Estimated by a model fitted to DFT

rutile germanium(IV) oxide [P42/mnm], complex formed by nickel replacing germanium and silicon replacing germanium; surrogate HSE06; pair binding energy (neutral pair from neutral constituents, energy cost of separating the pair): 0.16 eV
indium gallium zinc oxide [P2/m], complex formed by boron replacing gallium and barium replacing indium, an ordered alloy; estimated HSE06; pair binding energy (B(Ga)⁰ + Ba(In)⁰ -> (B(Ga)–Ba(In))⁰, energy cost of separating the pair): 0.79 eV
tetragonal SrTiO3 [I4/mcm], Sn on Ti's site next to interstitial Li; estimated HSE06; pair binding energy (Sn(Ti)⁰ + Li(i)⁺ -> (Sn(Ti)–Li(i))⁺, energy cost of separating the pair): -0.12 eV
m-zirconium(IV) oxide, complex formed by scandium replacing zirconium and sodium at an interstitial site; ML-estimated HSE06; pair binding energy (Sc(Zr)⁻ + Na(i)⁺ -> (Sc(Zr)–Na(i))⁰, energy cost of separating the pair): 0.48 eV
aluminium nitride, complex formed by iron replacing aluminum and lithium replacing aluminum; ML-estimated HSE06; pair binding energy (E_F = E_v + E_g/2, energy cost of separating the pair): 0.23 eV
carbon [Fd-3m], complex formed by substitutional silver and substitutional selenium; estimated HSE06; pair binding energy (Ag(C)²⁻ + Se(C)⁺ -> (Ag(C)–Se(C))⁻, energy cost of separating the pair): 5.25 eV
hexagonal lanthanum sesquioxide [P-3m1], complex formed by aluminum replacing lanthanum and tellurium replacing oxygen; surrogate HSE06; pair binding energy (n-type limit, E_F = E_c, energy cost of separating the pair): 0.83 eV
cubic diindium trioxide, complex formed by boron replacing indium and niobium replacing indium; surrogate HSE06; pair binding energy (E_F = E_v + E_g/2, energy cost of separating the pair): 0.4 eV
HfO2 [Pca21], Y on Hf's site next to interstitial N; ML-predicted HSE06; pair binding energy (neutral pair from neutral constituents, energy cost of separating the pair): 2.33 eV
magnesium monoxide, complex formed by boron replacing magnesium and beryllium at an interstitial site; estimated HSE06; pair binding energy (p-type limit, E_F = E_v, energy cost of separating the pair): 0.55 eV
fluorite calcium difluoride, complex formed by silicon replacing fluorine and titanium replacing calcium; ML-predicted HSE06; pair binding energy (n-type limit, E_F = E_c, energy cost of separating the pair): 0.93 eV
low quartz (silicon(IV) oxide), complex formed by boron replacing silicon and sodium replacing silicon; estimated HSE06; pair binding energy (neutral pair from neutral constituents, energy cost of separating the pair): 2.49 eV